| Compound | Method | Remark | Average coordination number Z |
|---|---|---|---|
| amorphous Ge20Se60Te20 | ML-r2SCAN+rVV10 | a learned potential made the glass | 2.4 |